Neither calculated nor measured, every value below is a machine-learned model's estimate of what the named method would find. Some random noise has been added.

At the surrogate DFT-r2SCAN level, the segregation energy per dopant atom for a single carbon interstitial sitting between the YGa$_6$ film and the Si(001) surface (remark: an idealized interface) is -2.6 eV.
In the surrogate DFT-r2SCAN description of an interstitial boron atom sitting between the VSi$_2$ (CrSi2 type) film and the Ge(111) surface (remark: an idealized interface), the segregation energy per dopant atom is about -4.2 eV.
The entry for an interface between Ni$_3$Sb (relaxed from COD 1537947) and Si(111) containing a single magnesium atom replacing Si (remark: an idealized interface) records the surrogate DFT-r2SCAN best-site segregation energy as about -3.2 eV.
For the ZrSi$_2$/Ge(001) heterointerface hosting the P_Ge substitutional defect (remark: an idealized interface), the interface segregation energy (lowest-energy interface site minus semiconductor bulk site) at the surrogate DFT-r2SCAN level of theory is -2.29 eV.
